Approximate values from a learned model:

ML-r²SCAN+U+rVV10 shifted to the HSE06 gap gives Rb2SrF5 (space group I4mm, no. 107) a birefringence Δn at 589 nm of 0.46.
ML-r²SCAN shifted to the HSE06 gap gives RbSr2TaF10 (space group P63cm, no. 185) a birefringence Δn at 589 nm of 0.0109.
ML-r²SCAN shifted to the HSE06 gap predicts that Bi8Rh8Se3O17 (space group Ima2, no. 46) has a birefringence Δn at 589 nm of 0.50.
ML-r²SCAN shifted to the HSE06 gap predicts that SbAs2Au3O12 (space group P1, no. 1) has a birefringence Δn at 589 nm of 0.38.
ML-r²SCAN+rVV10 shifted to the HSE06 gap predicts that C5H5AgN2O4 (space group C2/c, no. 15) has a birefringence Δn at 589 nm of 0.30.
ML-r²SCAN shifted to the HSE06 gap predicts that double perovskite Y2NiRuO6 has a birefringence Δn at 589 nm of 0.42.
ML-r²SCAN+rVV10 shifted to the HSE06 gap predicts that UHSBr (space group R3m, no. 160) has a birefringence Δn at 589 nm of 0.39.
ML-r²SCAN shifted to the HSE06 gap predicts that ZrFe15P64 (space group C2, no. 5) has a birefringence Δn at 589 nm of 0.195.